Machine-learning estimates for possibly hypothetical materials (not first-principles results):

K2SrP2O7 (P21/c) by ML-r²SCAN => CBM effective mass 0.52 m₀